| Compound | Space group | System | Theory | Remark | Result |
|---|---|---|---|---|---|
| SrMn9Ge5O17 | P4_3, #78 | - | ML-HSE | - | electronic permittivity 4.46 |
| Sr4Ge5Pd2Pt4Rh3 | R-3m, #166 | - | ML-r²SCAN | - | bulk modulus 108 GPa |
| CsAg2VSeS3 | Ama2, #40 | - | ML-r²SCAN+rVV10 | - | bulk modulus 20.3 GPa |
| AlAsSb (43.75% Sb)/AlGaP (62.5% Al) on a (001) GaAs0.375P0.625 substrate | - | - | ML-HSE06 with spin–orbit coupling | this method failed a lab check | electron barrier from the first layer into the second 0.17 eV |
| magnesium indium boride (Mg3In5B6) | C2/m, #12 | - | ML-r²SCAN | - | energy of formation -0.07 eV per atom |
| amorphous silicon boron oxide (Si0.69B0.31O1.845) | - | - | ML-r²SCAN with HSE06's shift | a learned potential made the glass; this method failed a lab check | estimated Tauc gap 8.22 eV |
| AuSc5S8 | Cmmm | (101) surface | ML-r²SCAN | - | surface energy 0.53 J/m² |
| Sb2O(PO4)2 | P41212 | (101) surface, from the bulk band edges | ML-HSE | - | ionization potential 8.27 eV |
| SrCa2SbN | P4/mmm, #123 | - | ML-r²SCAN | - | electronic permittivity 8.7 |
| rhodium diselenide | Pa-3, #205 | - | ML-r²SCAN+D4 | - | shear modulus 56 GPa |
| yttrium scandium oxide (Y3ScO6) | Cmc2_1, #36 | Zr_Y center | ML-DD-RSH-CAM | further charges may be stable | transition level above valence band (0/-1) 6.25 eV |
| cobalt iridium boride (Co20Ir3B6) | Fm-3m, #225 | (100) surface plane | ML-r²SCAN | - | surface energy 2.66 J/m² |
| SrHfO3/LaLuO3 on a (001) PbHfO3 substrate | - | - | an ML model of a dielectric-dependent hybrid with spin–orbit coupling | this method failed a lab check | hole barrier from the first layer into the second -0.85 eV |
| Mg3Zn2Ge5As10 | P2_1/m, #11 | - | ML-HSE | - | estimated band gap 0.78 eV |
| barium beryllium tantalum oxide (BaBeTa2O7) | Immm, #71 | - | ML-r²SCAN | - | static permittivity 40.8 |
| BaSrCa2Au4 | R-3m | - | ML-r²SCAN | - | energy of formation -0.77 eV per atom |